Output of a DFT surrogate for possibly hypothetical materials (not calculations):

crystal & theory & remark & ideal work of separation (W$_{sep}$) [J m⁻²] \\
\hline
Cmc21 Si2N2O(100) on Fm-3m MgSe(100) & ML-r²SCAN+rVV10 & this method failed a lab check & 1.74 \\
iridium monosilicide (101) (Pnma) on a Ba$_{2}$ZrO$_{4}$(001) (I4/mmm) substrate & ML-r²SCAN+rVV10 & this method failed a lab check & 1.44 \\
R-3m Th3N4(01-15) on P-4m2 InGaAs2(100) [zincblende (110)] & ML-r²SCAN+rVV10 & this method failed a lab check & 1.16 \\
tungsten diselenide (0001) (P6$_{3}$/mmc) on a beryllium telluride (100) (F$\bar{4}$3m) substrate & ML-r²SCAN+rVV10 & this method failed a lab check & 0.31 \\